Estimated by a model fitted to DFT

cubic scandium sesquioxide [Ia3̄], migration of the molybdenum interstitial, bixbyite, charge state +3 | surrogate r²SCAN | migration barrier: 2.09 eV
cubic red copper oxide [Pn3̄m], chlorine–carbon complex (Cl(O)–Cᵢ) | estimated HSE06 | binding energy (positive if they attract) (Cl_O(-1) + C_i(0) → Cl_O–C_i(-1)): 0.93 eV
monoclinic hafnium(IV) oxide, tantalum–sodium complex (Ta(Hf)–Naᵢ) | estimated HSE06 | binding energy (positive if they attract) (between neutral defects): 0.89 eV
α-aluminum(III) oxide, calcium–fluorine complex (Ca(Al)–Fᵢ) | ML-estimated HSE06 | binding energy (positive if they attract) (Ca_Al(-1) + F_i(0) → Ca_Al–F_i(-1)): 0.83 eV
molybdenite (moly disulfide) [P6₃/mmc], lithium–rhenium complex (Li(Mo)–Re(Mo)) | ML-HSE06 (remark: shallow levels aren't counted) | transition level below conduction band (0/-1): 1.18 eV
wurtzite GaN [P63mc], Si on Ga's site next to interstitial K | surrogate HSE06 | binding energy (positive if they attract) (Fermi level at mid-gap): -0.46 eV
tetragonal tin(II) oxide, nitrogen–zirconium complex (N(O)–Zr(Sn)) | ML-estimated HSE06 | binding energy (positive if they attract) (between neutral defects): 0.21 eV
β-trisilicon tetranitride, iron–tin complex (Fe(Si)–Sn(Si)) | ML-estimated HSE06 (remark: shallow levels aren't counted) | transition level above valence band (-1/-2): 3.9 eV
aluminium arsenide, manganese–sodium complex (Mnᵢ–Naᵢ) | ML-estimated HSE06 | binding energy (positive if they attract) (between neutral defects): 0.24 eV
baddeleyite (zirconium(IV) oxide), carbon–sulfur complex (C(O)–S(O)) | ML-predicted HSE06 (remark: shallow levels aren't counted) | transition level above valence band (0/-2): 3.6 eV
alpha-quartz SiO2 [P3221], Hf on Si's site next to Te on O's site | surrogate HSE06 (remark: shallow levels aren't counted) | transition level above valence band (+2/+1): 1.56 eV
rutile SnO2 [P42/mnm], Al on Sn's site next to interstitial Li | ML-HSE06 | binding energy (positive if they attract) (Al_Sn(-1) + Li_i(+1) → Al_Sn–Li_i(0)): 0.73 eV